According to ML-r2SCAN, HfRu4Sn4Y4 (Imm2, #44) has a ΔEf of -0.64 eV atom⁻¹. According to ML-r2SCAN+rVV10, vacancy-ordered double perovskite Cs2I6Ti has a ΔEf of -1.33 eV atom⁻¹. At the ML-r2SCAN level, CoFe14Ti (Cmmm, #65) shows a ΔEf of -0.06 eV atom⁻¹. At the ML-r2SCAN level, F2Mg (P3_121, #152) shows a ΔEf of -3.72 eV atom⁻¹. At the ML-r2SCAN level, B39Ca3Sc2TlY3 (P-3m1, #164) shows a ΔEf of -0.49 eV atom⁻¹. At the ML-r2SCAN level, HfZnSi2Ni2Pt2 (P4mm) shows a ΔEf of -0.69 eV atom⁻¹. According to ML-r2SCAN, CGeMn2Sc (Cmcm, #63) has a ΔEf of -0.38 eV atom⁻¹. According to ML-r2SCAN, Ac2N6P2Zr (R-3m, #166) has a ΔEf of -1.41 eV atom⁻¹. According to ML-r2SCAN, InIrMgNi (F-43m, #216) has a ΔEf of -0.27 eV atom⁻¹. According to ML-r2SCAN, Cu3O14P4 (P2_1/c, #14) has a ΔEf of -1.73 eV atom⁻¹. At the ML-r2SCAN+rVV10 level, Na3Ce2YS6 (C2/m) shows a ΔEf of -2.12 eV atom⁻¹. According to ML-r2SCAN, Cl2Eu7H12 (P-6, #174) has a ΔEf of -0.98 eV atom⁻¹. According to ML-r2SCAN+rVV10, Fr2Cs2MgCdI4Cl4 (I4/mmm) has a ΔEf of -1.78 eV atom⁻¹. At the ML-r2SCAN level, CuGe2Ni23Se3TeY4 (P4mm, #99) shows a ΔEf of -0.40 eV atom⁻¹. According to ML-r2SCAN, CoHfV2 (R-3m, #166) has a ΔEf of -0.09 eV atom⁻¹. According to ML-r2SCAN+rVV10, Fe2S5Ti (P3, #143) has a ΔEf of -0.83 eV atom⁻¹. At the ML-r2SCAN level, Au3Hf20Y9 (P4/mmm, #123) shows a ΔEf of -0.09 eV atom⁻¹. According to ML-r2SCAN, Al9Cu25Pd2Y8Zn4 (Imm2, #44) has a ΔEf of -0.37 eV atom⁻¹. At the ML-r2SCAN+rVV10 level, Ba4F12Ir3N16Te2Y3 (P2_1/c, #14) shows a ΔEf of -1.92 eV atom⁻¹. According to ML-r2SCAN, Au9RhY5 (Cm, #8) has a ΔEf of -0.86 eV atom⁻¹. At the ML-r2SCAN+rVV10 level, CdCl4Hg (P4_2/nmc, #137) shows a ΔEf of -1.06 eV atom⁻¹. According to ML-r2SCAN+rVV10, C12H19NNiSi (P-1) has a ΔEf of -0.08 eV atom⁻¹. According to ML-r2SCAN, Ca2Rh2Si (C2/c, #15) has a ΔEf of -0.77 eV atom⁻¹. According to ML-r2SCAN, In8ScY2 (C2/m, #12) has a ΔEf of -0.43 eV atom⁻¹. According to ML-r2SCAN, Ir4MnZn (Cmmm, #65) has a ΔEf of -0.18 eV atom⁻¹. According to ML-r2SCAN+rVV10, AsCaCeS4 (P2_1/m, #11) has a ΔEf of -1.60 eV atom⁻¹. According to ML-r2SCAN, Ca2ScPd4Ga3 (P-4m2) has a ΔEf of -0.78 eV atom⁻¹. According to ML-r2SCAN+rVV10, Pd2Sn2Sr (C2/m, #12) has a ΔEf of -0.72 eV atom⁻¹. At the ML-r2SCANh level, Ag24O32PaTa7 (I23, #197) shows a ΔEf of -1.47 eV atom⁻¹. At the ML-r2SCAN level, LaHf22Ni14Pd6Pt28 (I-4m2) shows a ΔEf of -0.98 eV atom⁻¹. At the ML-r2SCAN level, TlSbF6 (Fm-3m) shows a ΔEf of -2.45 eV atom⁻¹. According to ML-r2SCAN, Eu2MoO4 (Pbca, #61) has a ΔEf of -2.81 eV atom⁻¹.